{"formula": "AsCo2MoSiZr", "sg": "Pmn21", "xc": "ML-r2SCAN+rVV10", "estimated band gap [eV]": 0.00}
{"formula": "Y5Ti3Mn2Co2Si4", "sg": "C2/m", "xc": "ML-DFT (r2SCAN)", "estimated band gap [eV]": 0.00}
{"formula": "Li2B3O4N", "sg": "Pm", "xc": "ML-DFT (r2SCAN)", "estimated band gap [eV]": 6.65}
{"formula": "Ir2RhTi2Zn2", "sg": "C2/m", "xc": "ML-DFT (r2SCAN)", "estimated band gap [eV]": 0.00}
{"formula": "Na2Y(CO3)(PO4)", "sg": "P1", "xc": "ML-DFT (r2SCAN)", "estimated band gap [eV]": 5.31}
{"formula": "Bi2NNb3", "sg": "P31m", "xc": "ML-DFT (r2SCAN)", "estimated band gap [eV]": 0.00}
{"formula": "Bi3NdO6", "sg": "R3", "xc": "ML-DFT (r2SCAN)", "remark": "4f levels left out", "estimated band gap [eV]": 2.82}
{"formula": "As3Ba2Si9SrZn3", "sg": "P3m1", "xc": "ML-DFT (r2SCAN)", "estimated band gap [eV]": 0.00}